Properties predicted by machine learning for possibly hypothetical materials (not first-principles results)

With ML-r2SCAN+rVV10, we obtain for bilayer CdInCl4 (remark: this method failed a lab check) a work of separation of 0.202 J/m².
With ML-r2SCAN+rVV10, we obtain for two-layer NbTe4Br (remark: this method failed a lab check) a work of separation of 0.293 J/m².
Calculations on two-layer CdSeO3(H2O) with ML-r2SCAN+rVV10 (remark: this method failed a lab check) yield a work of separation of 0.256 J/m².
With ML-r2SCAN+rVV10, we obtain for two-layer LiSnPO3F(OH) (remark: this method failed a lab check) a work of separation of 0.539 J/m².
Calculations on bilayer SrGeSe3 with ML-r2SCAN+rVV10 (remark: this method failed a lab check) yield a work of separation of 0.285 J/m².
Calculations on two-layer Al2S3 with ML-r2SCAN+rVV10 (remark: this method failed a lab check) yield a work of separation of 0.322 J/m².
Calculations on two-layer Na2Si(OH)6 with ML-r2SCAN+rVV10 (remark: this method failed a lab check) yield a work of separation of 0.462 J/m².
Calculations on bilayer Ni2Te3 with ML-r2SCAN+rVV10 (remark: this method failed a lab check) yield a work of separation of 0.569 J/m².
Calculations on two-layer Zr2AsTe2 with ML-r2SCAN+rVV10 (remark: this method failed a lab check) yield a work of separation of 0.359 J/m².
With ML-r2SCAN+rVV10, we obtain for bilayer MgAsSe3 (remark: this method failed a lab check) a work of separation of 0.242 J/m².
With ML-r2SCAN+rVV10, we obtain for the WS2 homobilayer (parent space group 160) (remark: this method failed a lab check) a work of separation of 0.344 J/m².
Calculations on bilayer VAgP2S6 with ML-r2SCAN+rVV10 (remark: this method failed a lab check) yield a work of separation of 0.249 J/m².
Calculations on two-layer NbO2F2 with ML-r2SCAN+rVV10 (remark: this method failed a lab check) yield a work of separation of 0.354 J/m².
With ML-r2SCAN+rVV10, we obtain for two-layer CoBr3 (remark: this method failed a lab check) a work of separation of 0.224 J/m².
Calculations on bilayer NbS2Br2 (group 12) with ML-r2SCAN+rVV10 (remark: this method failed a lab check) yield a work of separation of 0.224 J/m².
Calculations on two-layer TaSe2 with ML-r2SCAN+rVV10 (remark: this method failed a lab check) yield a work of separation of 0.359 J/m².
With ML-r2SCAN+rVV10, we obtain for two-layer SrP2Se4 (remark: this method failed a lab check) a work of separation of 0.272 J/m².
Calculations on two-layer BiCu2Te2 with ML-r2SCAN+rVV10 (remark: this method failed a lab check) yield a work of separation of 0.376 J/m².
Calculations on two-layer Nb2CuSe4 with ML-r2SCAN+rVV10 (remark: this method failed a lab check) yield a work of separation of 0.402 J/m².
Calculations on bilayer GeCl2 with ML-r2SCAN+rVV10 (remark: this method failed a lab check) yield a work of separation of 0.208 J/m².
With ML-r2SCAN+rVV10, we obtain for bilayer Mn3Sb2S6 (remark: this method failed a lab check) a work of separation of 0.430 J/m².
With ML-r2SCAN+rVV10, we obtain for two-layer TaPd2I3 (remark: this method failed a lab check) a work of separation of 0.281 J/m².
With ML-r2SCAN+rVV10, we obtain for two-layer CuI2Cl (remark: this method failed a lab check) a work of separation of 0.260 J/m².
With ML-r2SCAN+rVV10, we obtain for two-layer Ta3Cl8 (remark: this method failed a lab check) a work of separation of 0.234 J/m².